Approximate values: calculated results with some random noise added.

According to approximate HSE06 hybrid DFT, the migration barrier Em in the [1 0 1] direction for Co(i) migration in monoclinic hafnium dioxide (doubly positive, unpaired electrons: 1) (remark: If the spin changes on the way, to 3 unpaired electrons, the barrier in r2SCAN could be as low as 3.10 eV; If the spin changes on the way, to 3 unpaired electrons, the barrier in HSE06 could be as low as 2.89 eV) equals 3.7 eV.
In approximate r2SCAN meta-GGA, the migration barrier in all three dimensions associated with diffusion of the C(O)-Va(O) complex in rocksalt magnesia (doubly negative) is 4.58 eV.
Entry for a P atom occupying a Si lattice site paired with a La atom occupying a Hf lattice site in zircon-type hafnium orthosilicate: approximate HSE06 hybrid DFT binding energy for neutral pair from neutral constituents (positive means attraction) = about 6.93 eV.
For the (+1/−1) CTL above the VBM of Zr on Hf's site next to interstitial H in HfO2 (Pca21), approximate PBE0 yields 4.36 eV.
